Estimates for ideal, clean interfaces

Task: estimate the ML-predicted r2SCAN+rVV10 result for a film of CoGe(001) [C2/m] on CsF(100) [Fm3̄m] (remark: this method failed a lab check: work of separation).
Answer: work of separation W_sep 0.8 J m⁻²

Task: estimate the ML-predicted r2SCAN+rVV10 result for a film of Yb(110) [Fm3̄m] on CdSe(112̄0) [P6₃mc] (remark: this method failed a lab check: work of separation).
Answer: work of separation W_sep 1.7 J m⁻²

Q: What does ML-predicted r2SCAN+rVV10 give for a film of Mn₂Au(001) [I4/mmm] on TaB₂(101̄1) [P6/mmm]?
A: The work of separation W_sep is 3.5 J m⁻².

Q: What does ML-predicted r2SCAN+rVV10 give for I4/mmm In(101) on P42/mnm SnO2(101) (remark: this method failed a lab check: work of separation)?
A: The work of separation W_sep is 1.3 J m⁻².

Task: estimate the ML-predicted r2SCAN+rVV10 result for P4/mmm TiAl(110) on F-43m GaSb(110) (remark: this method failed a lab check: work of separation).
Answer: work of separation W_sep 1.7 J m⁻²

Task: estimate the ML-predicted r2SCAN+rVV10 result for a film of TiO₂(110) [P4₂/mnm] on ScAuSn(110) [F4̄3m].
Answer: work of separation W_sep 1.7 J m⁻²

Q: What does ML-predicted r2SCAN+rVV10 give for I4/mmm TiH2(101) on P6/mmm YGa2(0001)?
A: The work of separation W_sep is 2 J m⁻².

Q: What does ML-predicted r2SCAN+rVV10 give for P-6m2 WC(10-10) on Pm-3m ZrIr3(110)?
A: The work of separation W_sep is 5.2 J m⁻².

Task: estimate the ML-predicted r2SCAN+rVV10 result for a film of Sm(0001) [P6₃/mmc] on Pm(0001) [P6₃/mmc].
Answer: work of separation W_sep 2.1 J m⁻²

Task: estimate the ML-predicted r2SCAN+rVV10 result for Fm-3m PbTe(100) on Fm-3m NaBr(100).
Answer: work of separation W_sep 0.2 J m⁻²

Q: What does ML-predicted r2SCAN+rVV10 give for a film of LaGa₂(0001) [P6/mmm] on Rb₂PbCl₆(111) [Fm3̄m] (remark: this method failed a lab check: work of separation)?
A: The work of separation W_sep is 3.6 J m⁻².

Q: What does ML-predicted r2SCAN+rVV10 give for a film of Nb(110) [Im3̄m] on Ru(0001) [P6₃/mmc]?
A: The work of separation W_sep is 5.4 J m⁻².

Task: estimate the ML-predicted r2SCAN+rVV10 result for a film of YMg(111) [Pm3̄m] on Na₄OI₂(001) [I4/mmm] (remark: this method failed a lab check: work of separation).
Answer: work of separation W_sep 0.4 J m⁻²

Task: estimate the ML-predicted r2SCAN+rVV10 result for a film of Cu(110) [Fm3̄m] on NbSe₂(0001) [P6₃/mmc].
Answer: work of separation W_sep 1.6 J m⁻²

Q: What does ML-predicted r2SCAN+rVV10 give for a film of GeTe(100) [Fm3̄m] on RuP₂(010) [Pnnm]?
A: The work of separation W_sep is 1.2 J m⁻².

Task: estimate the ML-predicted r2SCAN+rVV10 result for a film of LaGa₂(101̄1) [P6/mmm] on Pd₃Te₂(010) [Cmcm].
Answer: work of separation W_sep 2.2 J m⁻²